formula & theory & remark & ideal work of separation (W$_{sep}$) [J/m^2] \\
\hline
Ni (001) on zabuyelite-type Li$_{2}$CO$_{3}$ (001) & ML-r2SCAN+rVV10 & this method failed a lab check & 0.5 \\
Ir (111) on matlockite-type BiOCl (001) & ML-r2SCAN+rVV10 & this method failed a lab check & 0.5 \\
Ag (111) on BN (110) (zinc blende type) & ML-r2SCAN+rVV10 & this method failed a lab check & 0.6 \\
V (110) on α-MoB-type WB (112) & ML-r2SCAN+rVV10 & this method failed a lab check & 5.3 \\